{"compound": "FeTi4Te8", "space_group": "C2/m", "method": "ML-r2SCAN+rVV10", "plasma energy [eV]": 1.80}
{"compound": "Pd3In2As", "space_group": "#63", "method": "ML-r2SCAN meta-GGA", "ħω_p (r²SCAN) [eV]": 4.65}
{"compound": "BaZn3", "space_group": "Fm-3m", "method": "ML-r2SCAN meta-GGA", "plasma energy [eV]": 4.80}
{"compound": "La2TiNi2Sn2Ge", "space_group": "R-3m", "method": "ML-r2SCAN meta-GGA", "plasma energy [eV]": 2.12}
{"compound": "Y4As3S", "space_group": "#65", "method": "ML-r2SCAN meta-GGA", "plasma energy [eV]": 3.92}
{"compound": "Ti2RuC2", "space_group": "P4/mbm", "method": "ML-r2SCAN meta-GGA", "plasma energy [eV]": 3.86}
{"compound": "Na3ScTi8Co6Ag", "space_group": "P63/mmc", "method": "ML-r2SCAN meta-GGA", "plasma energy [eV]": 2.17}
{"compound": "Sc2Cu2Ga", "space_group": "Immm", "method": "ML-r2SCAN meta-GGA", "plasma energy [eV]": 4.16}
{"compound": "ZrCrFe", "space_group": "#38", "method": "ML-r2SCAN meta-GGA", "plasma energy [eV]": 1.91}
{"compound": "Sc6GeZn5", "space_group": "#71", "method": "ML-r2SCAN meta-GGA", "plasma energy [eV]": 3.06}
{"compound": "BaIn6Pd3Pt3Au3", "space_group": "#19", "method": "ML-r2SCAN meta-GGA", "plasma energy [eV]": 3.80}
{"compound": "Sc3V11C12", "space_group": "#148", "method": "ML-r2SCAN meta-GGA", "plasma energy [eV]": 2.31}